Q: What does ML-r²SCAN give for La3Al6Tl4Pt9Au3 (P21/m, No. 11)?
A: The colour CIELAB (L*) is 79.3.

Task: estimate the ML-r²SCAN result for Ba2MgIr2Ga (Ibam, No. 72).
Answer: states at Fermi level 0.340 per eV per atom

Task: estimate the ML-r2SCAN + spin-orbit coupling result for Rb3BiNb2O8 (P-3m1, No. 164).
Answer: conduction spin splitting 0.0 meV

Task: estimate the ML-rev-vdW-DF2 result for RaSrMgP2 (Cmc21, No. 36).
Answer: estimated least direct gap 1.12 eV

Task: estimate the ML-r²SCAN result for NPt6Sn (P4/mmm).
Answer: sunlight absorbed by an opaque piece 41.6 %

Task: estimate the ML-r2SCAN+U result for a neutral Ni vacancy in Ni2P2O7 (P21/c).
Answer: change of the net moment by a vacancy 2.086 μB

Q: What does ML-r²SCAN give for LaTiAs2Au4 (R-3m)?
A: The cohesive energy with spin-orbit coupling is 4.20 eV/atom.

Q: What does ML-r2SCAN and r2SCAN+rVV10 give for C2H8NBr (P21/m)?
A: The reflectance below the gap is 0.0575.

Task: estimate the ML-GW (G0W0@r2SCAN) result for Y2Ta3Nb3O18 (Pnma).
Answer: estimated least direct gap with spin-orbit coupling 5.24 eV

Task: estimate the ML-r2SCAN+rVV10 result for K2Sr3(CN2)4 (P21/c, No. 14).
Answer: Young's modulus 62 GPa

Task: estimate the ML-r²SCAN result for LaAlGaIr (P21/m, No. 11).
Answer: reflectance (650 nm) 54.7 %

Task: estimate the ML-r2SCAN+rVV10 and r2SCAN result for Zn4BeTe5 (I-4, No. 82).
Answer: largest clamped film e31f 0.058 C/m²